These calculated values have been blurred a little, so none is exact

Q: What does approximate HSE06 give for the In_Hf-Ta_Hf complex in monoclinic HfO2?
A: The fixed-charge binding energy for In_Hf(-1) + Ta_Hf(+1) → In_Hf–Ta_Hf(0) is 0.51 eV.

Task: estimate the approximate HSE06 result for the nearest-neighbour configuration of one O atom in place of a host N atom and an extra H atom between lattice sites in wurtzite GaN.
Answer: E_B (neutral) 1.71 eV

Task: estimate the approximate HSE06 result for the C_O substitutional defect and one C atom in place of a host O atom on neighbouring sites in α-Al2O3 (remark: a level of C_O–C_O may be missing).
Answer: association energy for C_O(0) + C_O(+1) → C_O–C_O(+1) 4.46 eV

Task: estimate the approximate HSE06 result for Sc substituting for Hf next to an extra, interstitial H atom in Hf0.5Zr0.5O2 in hafnia's polar orthorhombic form, with Hf and Zr in alternate (001) planes.
Answer: E_B (neutral) 5.56 eV

Q: What does approximate HSE06 give for the Si-on-Al substitution directly beside the Ti-on-Al substitution in wurtzite AlN (space group P63mc)?
A: The ε(+1/0) referenced to the valence band edge is 4.54 eV.

Q: What does approximate HSE06 give for an interstitial F atom as a nearest neighbour of the O interstitial in 4H-SiC?
A: The binding energy (positive if they attract) (F_i(+1) + O_i(0) → F_i–O_i(+1)) is 1.66 eV.

Q: What does approximate r2SCAN give for migration of interstitial carbon in Si (space group Fd-3m) (diamond-cubic, charge 0)?
A: The energy barrier for diffusion (excluding formation) (in all three dimensions) is 0.91 eV.

Q: What does approximate HSE06 give for the B_Si-Cu_i complex in α-quartz SiO2?
A: The energy of the +1/0 transition below the conduction band bottom is 4.78 eV.